{"compound": "junction between Al0.4375In0.5625P and Ga0.125Al0.875As, strained to GaAs (001)", "method": "ML-HSE06 with spin–orbit coupling", "estimated first layer's gap [eV]": 2.20}
{"compound": "junction between Ga0.3125In0.6875As and In0.125Al0.3125Ga0.5625As0.1875Sb0.8125, strained to InP (110)", "method": "ML-HSE06 with spin–orbit coupling", "estimated first layer's gap [eV]": 0.498}
{"compound": "junction between MgTe0.8125Se0.1875 and Hg0.3125Cd0.4375Mg0.25Te, strained to GaSb (001)", "method": "ML-HSE06 with spin–orbit coupling", "estimated first layer's gap [eV]": 2.67}
{"compound": "junction between Al0.9375In0.0625N and In0.0625Al0.625Ga0.3125N, strained to AlN (0001)", "method": "ML-HSE06 with spin–orbit coupling", "estimated first layer's gap [eV]": 4.93}
{"compound": "junction between Ge0.375Si0.625 and Ge0.09375Si0.90625, strained to Si0.5Ge0.5 (001)", "method": "ML-HSE06 with spin–orbit coupling", "estimated first layer's gap [eV]": 0.93}
{"compound": "junction between Ga0.625Al0.375As and Ga0.8125Al0.1875As, strained to GaAs (110)", "method": "ML-HSE06 with spin–orbit coupling", "estimated first layer's gap [eV]": 1.84}
{"compound": "junction between Ga0.5625In0.4375P and GaSb0.5625As0.4375, strained to InP (001)", "method": "ML-HSE06 with spin–orbit coupling", "estimated first layer's gap [eV]": 1.32}
{"compound": "junction between ZnSe0.9375S0.0625 and Ga0.9375In0.0625As, strained to GaAs (001)", "method": "ML-HSE06 with spin–orbit coupling", "estimated first layer's gap [eV]": 2.34}
{"compound": "junction between GaSb0.8125As0.1875 and AlAs, strained to Ge (110)", "method": "ML-HSE06 with spin–orbit coupling", "estimated first layer's gap [eV]": 0.397}
{"compound": "junction between Cd0.25Mg0.75Se0.75Te0.25 and Mg0.75Hg0.25Se, strained to InP (001)", "method": "ML-HSE06 with spin–orbit coupling", "estimated first layer's gap [eV]": 2.26}
{"compound": "GaAs0.3125Sb0.6875/Al0.875Ga0.125As0.6875P0.3125 on GaAs(001)", "method": "ML-HSE06 with spin–orbit coupling", "estimated first layer's gap [eV]": 0.65}
{"compound": "In0.875Ga0.125As/In0.8125Al0.1875P on In0.375Al0.625As(001)", "method": "ML-HSE06 with spin–orbit coupling", "estimated first layer's gap [eV]": 0.371}
{"compound": "junction between In0.375Ga0.625As0.4375Sb0.5625 and Al0.3125Ga0.6875As0.8125Sb0.1875, strained to In0.125Ga0.875As (001)", "method": "ML-HSE06 with spin–orbit coupling", "estimated first layer's gap [eV]": 0.415}
{"compound": "junction between Al0.75In0.25As and AlSb0.25As0.75, strained to GaAs (001)", "method": "ML-HSE06 with spin–orbit coupling", "estimated first layer's gap [eV]": 1.77}
{"compound": "junction between In0.1875Al0.125Ga0.6875N and GaN, strained to InN (0001)", "method": "ML-HSE06 with spin–orbit coupling", "estimated first layer's gap [eV]": 1.39}
{"compound": "junction between Ga0.625In0.375As and InP0.875As0.125, strained to In0.75Ga0.25As (001)", "method": "ML-HSE06 with spin–orbit coupling", "estimated first layer's gap [eV]": 0.423}